Properties predicted by machine learning for known or invented materials (not calculations).

Q: What does ML-r2SCAN+rVV10 give for the InGaAs2(100) (P-4m2) [zincblende (110)]/MnTe(10-12) (P63/mmc) interface (remark: this method failed a lab check)?
A: The work of separation (WoS) is 0.82 J/m2.

Q: What does ML-r2SCAN+rVV10 give for Ca8O7Cl8 (P-4m2, tetragonal)?
A: The B_0 is 53 GPa.

Q: What does ML-r2SCAN+rVV10 give for ordered La4SiSn2Te2.5S2.5 (I4/m, tetragonal)?
A: The predicted energy band gap is 0.11 eV.

Task: estimate the ML-r2SCAN0 result for Ba3Lu4O9 (R3) (remark: without LO-TO splitting).
Answer: highest phonon wavenumber at q = 0 (without LO–TO splitting) 718 cm^-1

Task: estimate the ML-DFT (r2SCAN) result for Dy7Al20Ga2Cu8Ag7 (P31m, trigonal).
Answer: unscreened plasma frequency ω_p from the r²SCAN functional 3.31 eV

Task: estimate the ML-RPBE result for the (21-31) facet of Mn2Cr3CN3 (R3m, rhombohedral).
Answer: RPBE adsorption energy of Cl -1.41 eV

Q: What does ML-DFT (r2SCAN) give for ZnBe4C2HF (P63mc, hexagonal)?
A: The predicted energy band gap is 1.54 eV.

Q: What does an ML model of a dielectric-dependent hybrid+SOC give for the β-Al1.25Ga0.75O3/β-Ga2O3 heterojunction (substrate: β-Al0.5Ga1.5O3(−201)) (remark: this method failed a lab check)?
A: The valence band offset ΔE_v (positive if lower in β-Ga2O3) is -0.29 eV.

Task: estimate the ML-DFT (r2SCAN) result for Sr2H6Pd2PtRh6 (P4/mmm, tetragonal).
Answer: modulus of rigidity (G) 61 GPa

Q: What does ML-DFT (r2SCAN) give for Ca2Pd6Si (C2/m, monoclinic)?
A: The B_0 is 115 GPa.

Task: estimate the ML-DFT (r2SCAN) result for a dilute Nb dopant in Mo (Im-3m, cubic).
Answer: E_sol relative to the pure solute element -0.48 eV

Task: estimate the ML-DD-RSH-CAM result for Zn on N's site in Zn2AsN3 (Cmc21) (remark: further charges may be stable).
Answer: acceptor ionization energy (1−/0) 2.89 eV

Task: estimate the ML model of a dielectric-dependent hybrid+SOC result for BiAlO3/PbZr0.25Ti0.75O3 on LaScO3(001) (remark: this method failed a lab check).
Answer: valence band offset ΔE_v (positive if lower in PbZr0.25Ti0.75O3) -0.34 eV

Task: estimate the ML-r2SCAN+U result for Cu2NiPdO4 (P2/m) (at 300 K).
Answer: phonon thermal conductivity of the isotopically pure crystal 37 W m⁻¹ K⁻¹

Q: What does ML-hybrid DFT (HSE06) give for Li4Ba3As4 (Immm, orthorhombic)?
A: The ε_∞ is 8.2.

Task: estimate the ML-r2SCAN with hybrid band edges result for a-Tm0.9La0.1O1.5 deposited on GaN (remark: a learned potential made the glass; this method failed a lab check; 4f levels left out).
Answer: electron barrier height 1.44 eV